Learned estimates of DFT results (not calculations)

Calculations on the point defect N_C in orthorhombic calcium carbonate (space group Pnma) with an ML model of the study of a defect (r2SCAN, against HSE06's band edges) (remark: further charges may be stable) yield an E_f(defect) at E_F = (E_V + E_C)/2 for the most favorable chemical potentials of 2.91 eV.

Calculations on the point defect P_Tl in orthorhombic Sr3Tl2P4 (space group Pnnm) (in the growth that favours it most) with ML-r2SCAN+rVV10 with HSE06 band edges (remark: further charges may be stable) yield a ΔH_f (E_F = E_VBM + E_g/2) of 1.12 eV.

With ML-r2SCAN+rVV10 with HSE06 band edges, we obtain for the point defect V_Nd in rhombohedral RbNdS2 (space group R-3m) (in the growth that favours it most) (remark: further charges may be stable) a ΔH_f (E_F = E_VBM + E_g/2) of 2.89 eV.

Calculations on the point defect Ca_i in monoclinic calcium indate (space group P21/c) (in the growth that favours it most) with ML-r2SCAN with HSE06 band edges (remark: further charges may be stable) yield a ΔH_f (E_F = E_VBM + E_g/2) of 0.98 eV.

Calculations on Pb on Bi's site in Bi4Ta2O11 (space group P-1) (in the growth that favours it most) with ML-r2SCAN with HSE06 band edges (remark: further charges may be stable) yield a ΔH_f (E_F = E_VBM + E_g/2) of 0.03 eV.

With ML-r2SCAN with HSE06 band edges, we obtain for F on O's site in Sc2Si2O7 (space group Fd-3m) (in the growth that favours it most) (remark: further charges may be stable) a ΔH_f (E_F = E_VBM + E_g/2) of -0.23 eV.

Calculations on the point defect Mg_Ga in monoclinic gallium oxide (space group C2/m) (in the growth that favours it most) with ML-r2SCAN with HSE06 band edges (remark: further charges may be stable) yield a ΔH_f (E_F = E_VBM + E_g/2) of 1.07 eV.

With ML-r2SCAN+rVV10 with HSE06 band edges, we obtain for O on As's site in In2Al3As5 (space group Cmc21) (in the growth that favours it most) (remark: further charges may be stable) a ΔH_f (E_F = E_VBM + E_g/2) of 2.54 eV.

With an ML model of the study of a defect (r2SCAN, against HSE06's band edges), we obtain for the point defect Pb_i in trigonal PbRu2O6 (space group P-31m) (remark: further charges may be stable) an E_f(defect) at E_F = (E_V + E_C)/2 for the most favorable chemical potentials of 2.25 eV.

With ML-r2SCAN with HSE06 band edges, we obtain for the point defect H_i in rhombohedral Li8TaNb7O24 (space group R3) (in the growth that favours it most) (remark: further charges may be stable) a ΔH_f (E_F = E_VBM + E_g/2) of -0.14 eV.

With ML-r2SCAN+rVV10 with HSE06 band edges, we obtain for La on Ba's site in BaLaAgSe2S (space group Cmcm) (in the growth that favours it most) (remark: further charges may be stable) a ΔH_f (E_F = E_VBM + E_g/2) of 0.59 eV.

Calculations on the point defect N_O in hexagonal cobalt(II) oxide (space group P63mc) (in the growth that favours it most) with ML-r2SCAN with HSE06 band edges (remark: further charges may be stable) yield a ΔH_f (E_F = E_VBM + E_g/2) of 1.86 eV.